| crystal | symmetry | system | method | remark | result |
|---|---|---|---|---|---|
| silicon aluminum tellurium oxynitride glass (Al/(Si+Al+Te) = 0.36, Te/(Si+Al+Te) = 0.06, N/(N+O) = 0.5) | - | - | ML-r²SCAN+rVV10 | a learned potential made the glass | mass per unit volume 3.16 g cm⁻³ |
| rhombohedral RbScSe₂O₆ | R-3, #148 | - | ML-DFT (r2SCAN) | - | shear modulus 20.7 GPa |
| BaFe2Al9 | P6/mmm | (10-10) surface | ML-DFT (r2SCAN) | - | surface formation energy 1.24 J/m^2 |
| silicon aluminum strontium oxynitride glass (Al/(Si+Al+Sr) = 0.4, Sr/(Si+Al+Sr) = 0.13, N/(N+O) = 0.3) | - | - | ML-hybrid DFT (HSE06) | a learned potential made the glass | estimated band gap (tail states included) 4.33 eV |
| Li2Si2O5 | P63/m | - | ML-hybrid DFT (HSE06) | - | electronic part of the relative permittivity (ε_el) 2.35 |
| Al | - | Sb in dilute solid solution | ML-DFT (r2SCAN) | - | heat of solution ΔH_sol from the pure element 1.37 eV |
| ZnSnSbAs | Cc | - | ML-DFT (r2SCAN) | - | formation energy -0.16 eV per atom |
| Mg3SeO2 | Immm | (103) surface, from the bulk band edges | ML-hybrid DFT (HSE06) | - | ionisation energy 4.97 eV |